Approximate values from a learned model for possibly hypothetical materials (not first-principles results).

Q: What does ML-HSE06+SOC give for the junction between InₓGa₁₋ₓAs (x = 0.3125) and Al₀.₁₂₅Ga₀.₈₇₅As₀.₁₈₇₅Sb₀.₈₁₂₅ (substrate: InAs(001)) (remark: this method failed a lab check)?
A: The CBO (Al₀.₁₂₅Ga₀.₈₇₅As₀.₁₈₇₅Sb₀.₈₁₂₅ − In₀.₃₁₂₅Ga₀.₆₈₇₅As) is 0.71 eV.

Task: estimate the ML-HSE06+SOC result for the junction between ZnₓCd₁₋ₓSe (x = 0.5) and GaAs₁₋ₓSbₓ (x = 0.9375) (substrate: InP(001)) (remark: this method failed a lab check).
Answer: CBO (GaAs₀.₀₆₂₅Sb₀.₉₃₇₅ − Zn₀.₅Cd₀.₅Se) 0.58 eV

Q: What does ML-HSE06+SOC give for Zn0.8125Mg0.1875S0.0625Se0.9375/GaAs0.125P0.625Sb0.25 on Si(001) (remark: this method failed a lab check)?
A: The CBO (GaAs₀.₁₂₅P₀.₆₂₅Sb₀.₂₅ − Zn₀.₈₁₂₅Mg₀.₁₈₇₅S₀.₀₆₂₅Se₀.₉₃₇₅) is 0.16 eV.

Q: What does ML-HSE06+SOC give for the junction between ZnS₁₋ₓTeₓ (x = 0.625) and In₀.₆₂₅Ga₀.₃₇₅As₀.₁₈₇₅P₀.₈₁₂₅ (substrate: InP(110)) (remark: this method failed a lab check)?
A: The CBO (In₀.₆₂₅Ga₀.₃₇₅As₀.₁₈₇₅P₀.₈₁₂₅ − ZnS₀.₃₇₅Te₀.₆₂₅) is -0.60 eV.

Q: What does ML-HSE06+SOC give for the junction between InAs₁₋ₓPₓ (x = 0.9375) and Si₁₋ₓGeₓ (x = 0.9375) (substrate: InP(001)) (remark: this method failed a lab check)?
A: The CBO (Si₀.₀₆₂₅Ge₀.₉₃₇₅ − InAs₀.₀₆₂₅P₀.₉₃₇₅) is -0.15 eV.

Q: What does ML-HSE06+SOC give for In0.0625Al0.9375As/GaAs0.4375P0.5625 on GaAs(001) (remark: this method failed a lab check)?
A: The CBO (GaAs₀.₄₃₇₅P₀.₅₆₂₅ − In₀.₀₆₂₅Al₀.₉₃₇₅As) is 0.13 eV.

Task: estimate the ML-HSE06+SOC result for the junction between In₀.₁₈₇₅Al₀.₀₆₂₅Ga₀.₇₅As and GaAs₀.₀₆₂₅P₀.₇₅Sb₀.₁₈₇₅ (substrate: ZnSe(110)) (remark: this method failed a lab check).
Answer: CBO (GaAs₀.₀₆₂₅P₀.₇₅Sb₀.₁₈₇₅ − In₀.₁₈₇₅Al₀.₀₆₂₅Ga₀.₇₅As) 0.36 eV

Q: What does ML-HSE06+SOC give for the junction between ZnₓCd₁₋ₓSe (x = 0.875) and InAs₁₋ₓPₓ (x = 0.9375) (substrate: In₀.₃₁₂₅Ga₀.₆₈₇₅As(110)) (remark: this method failed a lab check)?
A: The CBO (InAs₀.₀₆₂₅P₀.₉₃₇₅ − Zn₀.₈₇₅Cd₀.₁₂₅Se) is -0.09 eV.

Task: estimate the ML-HSE06+SOC result for the junction between InₓGa₁₋ₓAs (x = 0.5) and GaAs₁₋ₓSbₓ (x = 0.8125) (substrate: GaAs₀.₁₈₇₅P₀.₈₁₂₅(001)) (remark: this method failed a lab check).
Answer: CBO (GaAs₀.₁₈₇₅Sb₀.₈₁₂₅ − In₀.₅Ga₀.₅As) 0.24 eV

Task: estimate the ML-HSE06+SOC result for the junction between InₓGa₁₋ₓP (x = 0.5625) and Ge₁₋ₓSnₓ (x = 0.09375) (substrate: GaAs(110)) (remark: this method failed a lab check).
Answer: CBO (Ge₀.₉₀₆₂₅Sn₀.₀₉₃₇₅ − In₀.₅₆₂₅Ga₀.₄₃₇₅P) -0.32 eV

Q: What does ML-HSE06+SOC give for the junction between AlₓGa₁₋ₓAs (x = 0.375) and AlAs₁₋ₓPₓ (x = 0.3125) (substrate: InP(001)) (remark: this method failed a lab check)?
A: The CBO (AlAs₀.₆₈₇₅P₀.₃₁₂₅ − Al₀.₃₇₅Ga₀.₆₂₅As) is -0.11 eV.

Q: What does ML-HSE06+SOC give for In0.6875Al0.3125As0.875P0.125/In0.5Ga0.5As on In0.8125Ga0.1875As(001) (remark: this method failed a lab check)?
A: The CBO (In₀.₅Ga₀.₅As − In₀.₆₈₇₅Al₀.₃₁₂₅As₀.₈₇₅P₀.₁₂₅) is -0.33 eV.

Q: What does ML-HSE06+SOC give for the junction between InₓGa₁₋ₓP (x = 0.75) and Si₁₋ₓGeₓ (x = 0.21875) (substrate: GaAs(110)) (remark: this method failed a lab check)?
A: The CBO (Si₀.₇₈₁₂₅Ge₀.₂₁₈₇₅ − In₀.₇₅Ga₀.₂₅P) is -0.27 eV.

Q: What does ML-HSE06+SOC give for the junction between InₓGa₁₋ₓAs (x = 0.75) and InₓGa₁₋ₓP (x = 0.75) (substrate: GaAs(001)) (remark: this method failed a lab check)?
A: The CBO (In₀.₇₅Ga₀.₂₅P − In₀.₇₅Ga₀.₂₅As) is 0.49 eV.

Q: What does ML-HSE06+SOC give for the junction between In₀.₆₈₇₅Al₀.₁₂₅Ga₀.₁₈₇₅As and In₀.₃₇₅Ga₀.₆₂₅As₀.₇₅Sb₀.₂₅ (substrate: InP(110)) (remark: this method failed a lab check)?
A: The CBO (In₀.₃₇₅Ga₀.₆₂₅As₀.₇₅Sb₀.₂₅ − In₀.₆₈₇₅Al₀.₁₂₅Ga₀.₁₈₇₅As) is 0.05 eV.

Q: What does ML-HSE06+SOC give for the junction between Al₀.₈₇₅Ga₀.₁₂₅As₀.₆₂₅P₀.₃₇₅ and In₀.₀₆₂₅Al₀.₉₃₇₅As₀.₄₃₇₅Sb₀.₅₆₂₅ (substrate: AlSb(001)) (remark: this method failed a lab check)?
A: The CBO (In₀.₀₆₂₅Al₀.₉₃₇₅As₀.₄₃₇₅Sb₀.₅₆₂₅ − Al₀.₈₇₅Ga₀.₁₂₅As₀.₆₂₅P₀.₃₇₅) is 0.57 eV.